Estimated by a model fitted to DFT

[ML-r2SCAN+rVV10] cubic Mo3Si(110)/cubic NiAl(110) junction: work of separation = 4.3 J/m²
[ML-r2SCAN+rVV10] Co(0001)/ZnF2(100) interface (remark: this method has passed no lab check, and failed one on pairs that react): work of separation = 0.62 J/m²
[ML-r2SCAN+rVV10] Immm V3B4(112) on R-3m Bi2Se3(0001) (remark: this method failed a lab check: work of separation): work of separation = 1.13 J/m²
[ML-r2SCAN+rVV10] P6222 NbGe2(0001) on I-4 Ni3P(101): work of separation = 3.1 J/m²
[ML-r2SCAN+rVV10] tetragonal InGaAs2(100) [zincblende (110)]/cubic CaSe(100) junction: work of separation = 0.36 J/m²
[ML-r2SCAN+rVV10] tetragonal TaTe4(100)/tetragonal AcOCl(001) junction (remark: this method failed a lab check: work of separation): work of separation = 0.3 J/m²
[ML-r2SCAN+rVV10] hexagonal WSe2(0001)/monoclinic SrBi2O4(100) junction: work of separation = 0.29 J/m²
[ML-r2SCAN+rVV10] Fm-3m Pt(100) on P4/mmm NbRu(101): work of separation = 5.47 J/m²
[ML-r2SCAN+rVV10] delafossite PtCoO2(0001)/trigonal GeO2(01-11) junction (remark: this method failed a lab check: work of separation): work of separation = 3.99 J/m²
[ML-r2SCAN+rVV10] P6/mmm TaB2(10-11) on Pmmn Cu3Sn(001): work of separation = 2.01 J/m²
[ML-r2SCAN+rVV10] hexagonal PdTe(10-10)/cubic CaS(100) junction (remark: this method failed a lab check: work of separation): work of separation = 0.36 J/m²
[ML-r2SCAN+rVV10] 413 MAX phase AlTi4N3(0001)/hexagonal Re(10-10) junction: work of separation = 5.37 J/m²
[ML-r2SCAN+rVV10] Pm-3m TiRu(100) on P6/mmm CoSn(10-10): work of separation = 3.82 J/m²
[ML-r2SCAN+rVV10] hexagonal Nb4AlC3(0001)/cubic CoGa(110) junction: work of separation = 4.26 J/m²
[ML-r2SCAN+rVV10] rhombohedral KPrO2(10-14)/trigonal GaPO4(10-10) junction: work of separation = 0.91 J/m²
[ML-r2SCAN+rVV10] hexagonal Tm(0001)/cubic TaN(100) junction: work of separation = 3.02 J/m²
[ML-r2SCAN+rVV10] tetragonal BaMoO4(001)/tetragonal LiOH(001) junction: work of separation = 0.35 J/m²
[ML-r2SCAN+rVV10] P6/mmm SrPd5(0001) on P6422 TaSi2(0001): work of separation = 4.42 J/m²
[ML-r2SCAN+rVV10] cubic Ca(110)/cubic LaMg(100) junction: work of separation = 1.12 J/m²
[ML-r2SCAN+rVV10] tetragonal Ta2Si(101)/cubic ScPt3(100) junction: work of separation = 4.73 J/m²
[ML-r2SCAN+rVV10] Pnma ZrGe(110) on Fm-3m NaCl(100) (remark: this method failed a lab check: work of separation): work of separation = 0.43 J/m²
[ML-r2SCAN+rVV10] orthorhombic V2B3(010)/rhombohedral BaTiO3(11-20) junction (remark: this method failed a lab check: work of separation): work of separation = 1.91 J/m²
[ML-r2SCAN+rVV10] A15 Cr3Si(110)/orthorhombic Pd3S(001) junction: work of separation = 4.35 J/m²
[ML-r2SCAN+rVV10] triclinic Bi4O7(010)/cubic Na2S(111) junction: work of separation = 1.01 J/m²